{"formula": "Pt3Sn(111) on SrF2(110) (fluorite structure)", "xc": "ML-r2SCAN+rVV10 with HSE06 band edges", "barrier height Φ_Bn [eV]": 4.53}